| formula | symmetry | system | functional | remark | result |
|---|---|---|---|---|---|
| W2SeS3 | Pm | As on S's site, in the growth that favours it most | ML-r2SCAN+rVV10 with HSE06 band edges | further charges may be stable | formation energy ΔE$_{f}$ with the Fermi level at the center of the bandgap 0.28 eV |
| CuScGe$_{2}$ | Cmcm | - | ML-r2SCAN | - | predicted band gap 0.00 eV |
| Fm-3m HfO2(111) on Cmcm BaPdS2(110) | - | - | ML-r2SCAN+rVV10 with HSE06 band edges | - | barrier height for holes going from HfO$_{2}$ to BaPdS$_{2}$ -3.14 eV |
| Ru$_{4}$CaNa$_{2}$P$_{4}$ | I4/mmm | (105) surface | ML-r2SCAN | - | vacuum work function 3.60 eV |
| ordered HgTe$_{0.25}$S$_{0.75}$ | Pmn2$_{1}$ | neutral mercury monovacancy (V$_{\mathrm{Hg}}$), mercury chemical potential at its upper limit | ML-r2SCAN+rVV10 | - | formation energy 1.48 eV |
| GaCuTlF$_{6}$ | Ama2 | - | ML-r2SCAN | - | predicted band gap 1.41 eV |
| a-Mg$_{0.6}$Al$_{0.4}$O$_{1.2}$ in contact with InAs | - | - | ML-r2SCAN with hybrid band edges | a learned potential made the glass; this method failed a lab check | barrier height for electrons going from InAs to Mg$_{0.6}$Al$_{0.4}$O$_{1.2}$ 3.17 eV |
| ErSO$_{5}$H | P2$_{1}$/c | - | ML-HSE06 | 4f levels left out | predicted band gap 7.85 eV |
| DyThNi4 | Pmn21 | - | ML-r2SCAN, quasi-harmonic to first order | - | direction-averaged linear expansion coefficient α$_{L}$(300 K) computed with the r2SCAN functional 11.6 10⁻⁶/K |
| Ba4Mg(CBr2)4F2 | P21/c | - | ML-r2SCAN | - | ε$_{∞}$ 3.24 |
| P3$_{1}$21 BaZnO$_{2}$(10-10) grown on F-43m GaAs(111)B | - | - | ML-r2SCAN+rVV10 with HSE06 band edges | - | barrier height for holes going from BaZnO$_{2}$ to GaAs -2.17 eV |
| HfAs2Os2Pt | I4/mmm | (001) surface | ML-RPBE | - | adsorption energy of OOH calculated with the RPBE functional 3.76 eV |
| intermetallic Bi₉IrRu₂ | P3̄c1, #165 | (0001)-oriented surface | ML-RPBE | - | adsorption energy of OOH calculated with the RPBE functional 3.69 eV |
| C$_{10}$H$_{5}$Br$_{4}$NS$_{2}$ | P2$_{1}$ | - | ML-r2SCAN+rVV10 | - | effective mass of a hole (m*$_{h}$) 6.4 m_0 |
| C$_{12}$H$_{14}$Mo$_{3}$S$_{16}$O$_{6}$ | Cc | - | ML-r2SCAN+rVV10 | - | electron band mass 13.8 m_0 |
| PdZnAg$_{2}$O$_{4}$ | Pc | - | ML-r2SCAN+rVV10 | - | low-frequency dielectric constant 14.8 |